Machine-learning estimates, not calculations

| compound | theory | remark | result |
|---|---|---|---|
| WP2(010) deposited on NbGe2(10-11) | ML-estimated r2SCAN+rVV10 | - | separation work 2.17 J m⁻² |
| Cmmm Ta5B6(010) on Fm-3m LiCl(100) | ML-estimated r2SCAN+rVV10 | this method failed a lab check: work of separation | separation work 0.32 J m⁻² |
| K(110) deposited on HfO2(210) (polar orthorhombic hafnia structure) | ML-estimated r2SCAN+rVV10 | this method failed a lab check: a work of adhesion's change between two substrates | ideal work of separation (W_sep) 0.85 J m⁻² |
| Fd-3m ScNi2(111) on Pm-3m ScPd3(111) | ML-estimated r2SCAN+rVV10 | - | separation work 3.75 J m⁻² |
| GeAsSe(001) deposited on NaH(100) | ML-estimated r2SCAN+rVV10 | - | separation work 0.26 J m⁻² |
| AuZn(110) deposited on ThGe(100) | ML-estimated r2SCAN+rVV10 | - | separation work 1.91 J m⁻² |
| YH2(111) deposited on RhSi(111) | ML-estimated r2SCAN+rVV10 | - | separation work 3.2 J m⁻² |
| LaGa2(10-12) deposited on CoSi(100) | ML-estimated r2SCAN+rVV10 | - | separation work 2.66 J m⁻² |
| FeF2(001) deposited on Ba2ZrO4(001) | ML-estimated r2SCAN+rVV10 | - | separation work 1.36 J m⁻² |
| Hf3AlN(001) deposited on MgI2(0001) | ML-estimated r2SCAN+rVV10 | this method failed a lab check: work of separation | separation work 0.46 J m⁻² |
| R-3 Mo3Te4(01-12) on Fm-3m Cu(110) | ML-estimated r2SCAN+rVV10 | - | separation work 1.28 J m⁻² |
| Po(100) deposited on Co2FeAl(110) | ML-estimated r2SCAN+rVV10 | - | separation work 1.74 J m⁻² |
| SrSn(010) deposited on AuSn(0001) | ML-estimated r2SCAN+rVV10 | - | separation work 1.88 J m⁻² |
| Fm-3m K2S(111) on F-43m InAs(100) | ML-estimated r2SCAN+rVV10 | - | separation work 0.54 J m⁻² |
| Cu(110) deposited on FePd(001) | ML-estimated r2SCAN+rVV10 | - | separation work 3.54 J m⁻² |
| Cu(100) deposited on Sr2SnS4(100) | ML-estimated r2SCAN+rVV10 | this method failed a lab check: work of separation | separation work 0.98 J m⁻² |
| PdGe(111) deposited on NiS(02-21) | ML-estimated r2SCAN+rVV10 | - | separation work 1.66 J m⁻² |
| Pm-3m NbRh3(100) on P-62m CaP(10-10) | ML-estimated r2SCAN+rVV10 | this method failed a lab check: work of separation | separation work 3.14 J m⁻² |
| ScGe2(010) deposited on hexagonal GaN(10-10) | ML-estimated r2SCAN+rVV10 | this method failed a lab check: work of separation | separation work 2.08 J m⁻² |
| VN(100) deposited on Ni3Se2(01-12) | ML-estimated r2SCAN+rVV10 | - | separation work 0.64 J m⁻² |
| YSe(100) deposited on hexagonal Co(0001) | ML-estimated r2SCAN+rVV10 | - | separation work 2.16 J m⁻² |
| Fddd TiGe2(001) on I-4 Ni3P(110) | ML-estimated r2SCAN+rVV10 | - | separation work 2.73 J m⁻² |
| TiSb2(101) deposited on ZrB2(0001) | ML-estimated r2SCAN+rVV10 | - | separation work 3.38 J m⁻² |
| P63/mmc Ho(10-10) on Cmcm TaB(111) | ML-estimated r2SCAN+rVV10 | - | separation work 3.66 J m⁻² |